Surrogate-model predictions

I4/mmm zirconium dihydride (112)/P-3m1 lanthanum oxide (0001) by ML-r2SCAN+rVV10 (remark: this method failed a lab check: work of separation) → ideal work of separation 1.78 J m⁻²
I4/mcm Co2B(101) on Pna21 MgSiN2(100) by ML-r2SCAN+rVV10 (remark: this method failed a lab check: work of separation) → ideal work of separation 2.46 J m⁻²
P6/mmm tantalum diboride (10-11)/Im-3m sodium(110) by ML-r2SCAN+rVV10 → ideal work of separation 1.23 J m⁻²
P-42_1c Pd4Se(100)/Pnma lanthanum scandate (100) by ML-r2SCAN+rVV10 (remark: this method failed a lab check: work of separation) → ideal work of separation 1.37 J m⁻²
Cmcm NiB(110) on P6/mmm VB2(10-12) by ML-r2SCAN+rVV10 → ideal work of separation 4.37 J m⁻²
Pm-3m MgPd(110)/P-6m2 niobium nitride (10-10) by ML-r2SCAN+rVV10 → ideal work of separation 1.93 J m⁻²
Fm-3m Co2MnSi(211)/P4/mbm Mo3B2(100) by ML-r2SCAN+rVV10 → ideal work of separation 4.06 J m⁻²
P-3m1 platinum ditelluride (0001)/P6/mmm SrPd5(0001) by ML-r2SCAN+rVV10 → ideal work of separation 1.95 J m⁻²
P4_12_12 Ti5Si4(100)/R-3m Ba2NF(01-12) by ML-r2SCAN+rVV10 (remark: this method failed a lab check: work of separation) → ideal work of separation 1.51 J m⁻²
Pnma PdSi(011) on P6/mmm NbAu2(10-10) by ML-r2SCAN+rVV10 → ideal work of separation 3.48 J m⁻²
C2/c Cu6Sn5(100) on P-6m2 LiPd(0001) by ML-r2SCAN+rVV10 → ideal work of separation 2.34 J m⁻²
C2/m tantalum diarsenide (10-1)/R-3c chromia(0001) by ML-r2SCAN+rVV10 (remark: this method failed a lab check: work of separation) → ideal work of separation 0.83 J m⁻²
Im-3m chromium(100)/Pbcn FeAl3Si2(100) by ML-r2SCAN+rVV10 → ideal work of separation 3.26 J m⁻²
P6/mmm BaAg5(10-10)/P6/mmm YGa2(0001) by ML-r2SCAN+rVV10 → ideal work of separation 2.15 J m⁻²
Fm-3m thorium mononitride (100)/P6_3/mmc sodium arsenide (0001) by ML-r2SCAN+rVV10 (remark: this method failed a lab check: work of separation) → ideal work of separation 0.61 J m⁻²
C2/m Al2O3(100) on F-43m AgI(100) by ML-r2SCAN+rVV10 → ideal work of separation 0.25 J m⁻²